Estimates, from a fitted model

ML-estimated high-frequency dielectric constant
Cd$_3$Te$_2$S 6.6
Cs$_2$Li$_2$Tl$_3$I$_3$Br$_4$ 3.81
ZrFe$_4$P$_{12}$ 20.9
YZr2H11 6.8
Ge$_{0.2}$C$_{0.8}$O$_2$ 2.33
BaP$_{10}$ 9.4
Eu$_2$B$_5$Se$_9$Cl 5.5
KTl$_4$CdI$_7$ 5.3